Values estimated by a neural network for possibly hypothetical materials (not calculations)

With ML-r2SCAN+rVV10 with HSE06 band edges, we obtain for CuPd(110) on LaScO3(001) (orthorhombic perovskite structure) a Schottky barrier to the conduction band of 2.9 eV.

With ML-r2SCAN, we obtain for the (11-23) surface of MgHf(BO₃)₂ (R-3) a valence band maximum below the vacuum level of 7.2 eV.

With ML-r2SCAN, we obtain for YbScO3 (Cccm) a conduction-band effective mass of 29 m_0.

With ML-HSE06 with spin-orbit coupling where it matters, over all directions, we obtain for Zn3Ga2Cu2Sb2Te10 (R3) a conduction-band effective mass of 0.4 m_0.

Calculations on Cu₂Ta₄O₁₁ (R-3c) with ML-r2SCAN+U and HSE06 yield a static dielectric constant κ of 65.

With ML-r2SCAN, we obtain for Ti2V9Cl (P21/m) an E_f of -0.2 eV/atom.

With ML-HSE06, we obtain for CsCoCuCl₆ (R-3m) an estimated Eg of 1.6 eV.

Calculations on the Cu(111)/single-layer HfSe₂ junction with ML-r2SCAN+rVV10 yield an unrelaxed W_sep of 0.9 J/m2.

Calculations on Rb₂SrZn₂Si₂H₁₂ (R-3m) with ML-HSE06 yield an estimated Eg of 4.0 eV.

Calculations on amorphous Zn86W7Ga7 oxide with ML-r2SCAN+rVV10 (remark: a learned potential made the glass) yield a Young's modulus E of 87 GPa.

Calculations on Mn3SiTe2S2 (P21/c) with ML-HSE06 yield a high-frequency dielectric constant of 7.5.

With ML-r2SCAN+rVV10, we obtain for Ca₂ScZrBi₄ (P2/m) a bare plasma frequency ωpl of 2.9 eV.